Estimated by a model fitted to DFT

| Compound | Theory | Remark | Reversible work per unit area to separate the interface into two free surfaces [J m-2] |
|---|---|---|---|
| Li2O(110)/Bi(0001) interface | ML-estimated r²SCAN+rVV10 | this method failed a lab check: a work of adhesion's change between two substrates | 0.3 |